Within ML-r2SCAN+rVV10 with HSE06 band edges, Te-site F (F_Te) in Ba2CaTe3 [No. 164] (remark: further charges may be stable) is found to have a (+/0) CTL above the VBM of 2.14 eV.